Surrogate-model predictions

When rhombohedral InBO$_{3}$(10$\bar{1}$1) covered by tetragonal NbPd$_{3}$(101) is calculated with ML-predicted r2SCAN+rVV10 (remark: this method failed a lab check: work of separation), the ideal work of separation is 2.8 J/m2.

When cubic CsAu(100) covered by orthorhombic OsAs$_{2}$(101) is calculated with ML-predicted r2SCAN+rVV10, the ideal work of separation is 1.1 J/m2.

We ran ML-predicted r2SCAN+rVV10 on cubic NbIr$_{3}$(100) covered by hexagonal NbAu$_{2}$(10$\bar{1}$0) and found that its ideal work of separation is 6.1 J/m2.

When orthorhombic DyCl$_{3}$(001) covered by orthorhombic ZrSi(010) is calculated with ML-predicted r2SCAN+rVV10 (remark: this method failed a lab check: work of separation), the ideal work of separation is 0.3 J/m2.